# Machine-learning estimates for possibly hypothetical materials

1. (NO₂)TaF₆ (P2₁): ML-r²SCAN+rVV10 distance to the next conduction band 0.00 eV